Compound & Space group & System & Theory & Remark & Result \\
\hline
orthorhombic K3LiP2O7 & C2221, no. 20 & - & ML-r2SCAN & - & hole effective mass 12.6 mₑ \\
tetragonal Li2Mg22N7F25 & P4/mmm, no. 123 & - & ML-r2SCAN & - & K0 116 GPa \\
CdAl2Te4 & I-4 & In on Cd's site & ML-HSE06 & further charges may be stable & (+1/0) CTL above the VBM 1.93 eV \\
β-Al1.25In0.25Ga0.5O3/β-(AlxGa1−x)2O3 (x = 0.25) on β-AlGaO3(−201) & - & - & an ML model of a dielectric-dependent hybrid + spin-orbit coupling & this method failed a lab check & valence band step from the second layer to the first layer -0.02 eV \\
orthorhombic BaSr2O3 & Immm, no. 71 & Ca incorporated on the Sr sublattice & ML-r2SCAN with HSE06 band edges & further charges may be stable & (+1/0) CTL above the VBM 0.22 eV \\
cubic KBr (100)/orthorhombic Sr2Ta2O7 (010) interface & - & - & ML-r2SCAN+rVV10 with HSE06 band edges & - & valence band step from the substrate to the film 0.51 eV \\
weberite-type Sm3TaO7 & Cmcm, no. 63 & - & ML-r2SCAN & - & hole effective mass 1.81 mₑ \\
monoclinic Sr2Ca3Al8CO19 & P21, no. 4 & - & ML-r2SCAN+U & - & modulus of rigidity (G) 51 GPa \\